Machine-learning estimates, not calculations

Task: estimate the estimated HSE06 result for the C_Si–Mg_Si pair in diamond cubic Si (Fd-3m, no. 227) (remark: shallow levels aren't counted).
Answer: transition level above valence band (0/-1) 0.44 eV

Task: estimate the ML-HSE06 result for Al on Ga's site next to interstitial Cl in β-Ga2O3 (C2/m) (remark: shallow levels aren't counted).
Answer: transition level above valence band (+1/0) 2.77 eV

Task: estimate the ML-predicted HSE06 result for the F_O–Cl_i pair in α-Al2O3 (remark: shallow levels aren't counted).
Answer: transition level above valence band (+2/+1) 2.77 eV

Task: estimate the ML-predicted HSE06 result for the S_O–Ni_i pair in monoclinic HfO2 (P21/c, no. 14) (remark: shallow levels aren't counted).
Answer: transition level above valence band (+8/+6) 0.56 eV

Q: What does ML-predicted HSE06 give for the Na_B–Si_B pair in hexagonal BN (remark: shallow levels aren't counted)?
A: The transition level above valence band (-2/-3) is 5.09 eV.

Q: What does surrogate HSE06 give for C on O's site next to Li on Si's site in Si2N2O (Cmc21) (remark: shallow levels aren't counted)?
A: The transition level above valence band (-1/-2) is 3.57 eV.

Q: What does surrogate HSE06 give for the In_Ge–N_O pair in rutile GeO2 (P42/mnm, no. 136) (remark: shallow levels aren't counted)?
A: The transition level above valence band (+2/-1) is 0.97 eV.

Q: What does ML-estimated HSE06 give for B on C's site next to Bi on Si's site in 4H-SiC (P63mc) (remark: shallow levels aren't counted)?
A: The transition level above valence band (0/-2) is 3.07 eV.

Q: What does ML-estimated HSE06 give for Hf on Y's site next to S on O's site in cubic Y2O3 (Ia-3) (remark: shallow levels aren't counted)?
A: The transition level above valence band (0/-1) is 5.29 eV.

Task: estimate the ML-estimated HSE06 result for the As_Ga–N_P pair in zinc blende GaP (F-43m, no. 216) (remark: shallow levels aren't counted).
Answer: transition level above valence band (+1/0) 0.74 eV

Task: estimate the surrogate HSE06 result for Re on W's site next to interstitial Fe in 2H-WS2 (P63/mmc) (remark: shallow levels aren't counted).
Answer: transition level above valence band (+2/+1) 0.19 eV

Q: What does ML-HSE06 give for the Ag_La–Mn_Al pair in rhombohedral LaAlO3 (R-3c, no. 167) (remark: shallow levels aren't counted)?
A: The transition level above valence band (0/-1) is 1.24 eV.

Task: estimate the ML-estimated HSE06 result for the Ta_Cu–Y_Cu pair in cuprite (Cu2O) (remark: shallow levels aren't counted).
Answer: transition level above valence band (+4/+3) 0.27 eV

Task: estimate the ML-estimated HSE06 result for the Hf_Ga–Va_N pair in wurtzite GaN (P63mc, no. 186) (remark: shallow levels aren't counted).
Answer: transition level above valence band (+2/+1) 2.14 eV

Task: estimate the estimated HSE06 result for the La_Mo–Nb_Mo pair in 2H-MoS2 (P63/mmc, no. 194) (remark: shallow levels aren't counted).
Answer: transition level above valence band (-1/-2) 0.78 eV

Q: What does ML-predicted HSE06 give for the B_Si–K_Si pair in alpha-quartz SiO2 (P3221, no. 154) (remark: shallow levels aren't counted)?
A: The transition level above valence band (+2/+1) is 0.21 eV.

Q: What does ML-HSE06 give for the C_As–K_Ga pair in ZB GaAs (remark: shallow levels aren't counted)?
A: The transition level above valence band (-1/-2) is 0.76 eV.

Q: What does estimated HSE06 give for the Ga_Ti–Zn_Ti pair in rutile TiO2 (remark: shallow levels aren't counted)?
A: The transition level above valence band (+1/0) is 0.32 eV.

Q: What does estimated HSE06 give for the La_In–Mn_i pair in bixbyite In2O3 (remark: shallow levels aren't counted)?
A: The transition level above valence band (+4/+3) is 0.61 eV.

Task: estimate the surrogate HSE06 result for the B_Ge–Ru_Si pair in zinc blende SiGe (F-43m, no. 216) (ordered arrangement of the alloy atoms) (remark: shallow levels aren't counted).
Answer: transition level above valence band (0/-1) 0.83 eV

Q: What does estimated HSE06 give for Sr on Ga's site next to W on In's site in InGaZnO4 (P2/m) (an ordered alloy) (remark: shallow levels aren't counted)?
A: The transition level above valence band (+1/0) is 2.94 eV.